Within ML-DFT-r2SCAN, the (201) surface of Ag2HgGeO4 in Pc is found to have a valence band maximum below the vacuum level of 6.01 eV.

Within ML-DFT-r2SCAN, the (100) facet of ZrMg2O4 in C2/m, #12 is found to have a valence band maximum below the vacuum level of 6.52 eV.

The (11-1) facet of CdCs6Fr2HBr9 in Cc, #9 was studied in ML-r²SCAN+rVV10, where its valence band maximum below the vacuum level equals 4.94 eV.

The (010) facet of NiHIrO3·H2O in Cc, #9 was studied in ML-r²SCAN+U+rVV10, where its valence band maximum below the vacuum level equals 4.76 eV.